BiGaO₃–BiScO₃ heterointerface, coherently strained to (001)-oriented Ba₀.₅Sr₀.₅TiO₃
functional: an ML model of a dielectric-dependent hybrid with spin–orbit coupling
remark: this method failed a lab check
electron barrier from BiGaO₃ into BiScO₃: 0.46 eV

VBe12 (I4/mmm)
functional: ML-r²SCAN
intraband plasma frequency: 4.11 eV

cubic LaTl₃O₆ (1 1 1) surface (Ia3̄), from the bulk band edges
functional: ML-r²SCAN
ionization energy: 6.02 eV

K3NbO4 (I-42m), (101) surface
functional: ML-r²SCAN
ionization energy: 4.21 eV

Ce2NiO5 (Fmm2)
functional: ML-HSE06
estimated band gap: 2.62 eV

rhombohedral MnCo₃Ba₂S₈ (R3̄m)
functional: ML-r²SCAN
shear modulus: 22.8 GPa

cubic Be₃FeS₄ (1 0 0) surface (P4̄3m)
functional: an ML model of the study of adsorption in HSE06+D4 (starting from r2SCAN+rVV10's structures)
E_ads(O) from HSE06+D4: 0.60 eV

amorphous Al₁₉.₈Hf₉.₂Zr₇.₇O₆₃.₄
functional: ML-r2SCAN+rVV10
remark: a learned potential made the glass
Young's modulus of elasticity: 150 GPa

TaRuGa (Pnma), (112) surface
functional: ML-r²SCAN
vacuum work function: 4.56 eV

HfSe₂(0001) covered by Cu₃Au(110)
functional: ML-r2SCAN+rVV10 with HSE06 band edges
remark: this method failed a lab check
φBn: 0.14 eV

monoclinic K₄RbCl₅ (C2/m)
functional: ML-r2SCAN+rVV10
effective hole mass: 4.5 m_0

K3TaO(PO4)2 (P21/c)
functional: ML-r²SCAN
electron effective mass m*: 7.8 m_0

Ta2Al9Si3Pt6 (P-6m2)
functional: ML-r²SCAN
shear modulus: 68 GPa

GdSnHg (P-62m)
functional: ML-PBEsol
electron-phonon resistivity at 300 K: 83 μΩ-cm

CsMgAuSe2 (Cmme), (118) surface
functional: ML-r2SCAN+rVV10
surface formation energy: 0.40 J/m²

orthorhombic Sn₅La₃ (Cmcm), neutral point defect V_La, La-rich limit
functional: ML-r²SCAN
ΔEf: 3.00 eV

tetragonal CuHfGeAs (0 0 1) surface (P4/nmm)
functional: an ML model of the study of adsorption in HSE06+D4 (starting from r2SCAN's structures)
CO adsorption energy (HSE06+D4): -1.44 eV

Zn15Hg5SeS3O16 (Pca21)
functional: ML-r²SCAN
electron effective mass m*: 0.181 m_0

Ni2IrCu (Pmm2), (101) surface
functional: ML-PBEsol
vacuum work function: 5.04 eV

hexagonal MoHf₂C₃ (224̄1) surface (P6̄2m)
functional: ML-r²SCAN
surface formation energy: 2.62 J/m²

Sb(0001) contact to 1L MoS₂
functional: ML-r2SCAN+rVV10 with HSE06 band edges
remark: this method failed a lab check
φBn: 0.21 eV

amorphous Zr38Al32Si19Hf11 oxide
functional: ML-r2SCAN+rVV10
remark: a learned potential made the glass
density ρ: 4.71 g cm⁻³

rhombohedral CuPt₂Au₄ (R3̄m)
functional: ML-r²SCAN
formation energy per atom: -0.02 eV per atom

orthorhombic SrH₈C₆N₁₆O₁₀ (Pnma)
functional: ML-r2SCAN+rVV10
effective hole mass: 16.9 m_0

amorphous B₂₂.₂Hf₈.₅Zr₆.₃O₆₃
functional: ML-r²SCAN
remark: a learned potential made the glass
DC dielectric constant: 9.6

amorphous Al1O1.29N0.14 on Ge
functional: ML-r2SCAN with hybrid band edges
remark: a learned potential made the glass; this method failed a lab check
conduction band offset (Al₁O₁.₂₉N₀.₁₄ relative to Ge): 2.56 eV

trigonal CuGe₄ (P3₁21)
functional: ML-r²SCAN
shear modulus: 41.8 GPa

orthorhombic GaSn₂SbTe₅ (Pnma)
functional: ML-r2SCAN+rVV10
static dielectric constant: 40.2

CaTe(100) grown on CuGaSe₂(101)
functional: ML-r2SCAN+rVV10 with HSE06 band edges
hole barrier from CaTe into CuGaSe₂: 0.07 eV

monoclinic ZnCu₂SiTe₂S₂ (C2), substitutional vanadium on the silicon site, in the growth regime where the defect forms most readily
functional: ML-r2SCAN with HSE06 band edges
remark: further charges may be stable
defect formation enthalpy with the Fermi energy at midgap: 0.98 eV

rhombohedral InBePSe (R3m), beryllium diffusion via vacancies, ion charge: 2, path: the easiest
functional: ML-HSE06 on a learned potential's paths
diffusion energy barrier: 1.58 eV

In0.25Ga0.75As0.125P0.875/GaAs0.5P0.5 on ZnSe(001)
functional: ML-HSE06 with spin–orbit coupling
remark: this method failed a lab check
electron barrier from In₀.₂₅Ga₀.₇₅As₀.₁₂₅P₀.₈₇₅ into GaAs₀.₅P₀.₅: 0.05 eV